ML-r2SCAN gives Zr4NbAl2Pd (space group I4mm) an ε$_{2}$^inter(1 eV) of 44.4.
ML-r2SCAN gives Gd$_{6}$Mn$_{3}$P$_{4}$Sb$_{2}$ (space group P$\bar{6}$2m) an ε$_{2}$^inter(1 eV) of 14.3.
ML-r2SCAN gives CGeNbTa (space group P$\bar{6}$m2) an ε$_{2}$^inter(1 eV) of 39.3.
ML-r2SCAN predicts that AuNi$_{11}$Rh$_{2}$U$_{2}$ (space group Cm) has an ε$_{2}$^inter(1 eV) of 61.
ML-r2SCAN predicts that CoIr$_{3}$ (space group Cmmm) has an ε$_{2}$^inter(1 eV) of 65.
ML-r2SCAN predicts that CaLa$_{3}$Si$_{4}$Zn$_{4}$ (space group P6$_{3}$/mmc) has an ε$_{2}$^inter(1 eV) of 17.7.
ML-r2SCAN gives La6Fe2Ag9Ru4 (space group P422) an ε$_{2}$^inter(1 eV) of 40.7.
ML-r2SCAN gives IrNiZnZr (space group Pmmm) an ε$_{2}$^inter(1 eV) of 25.6.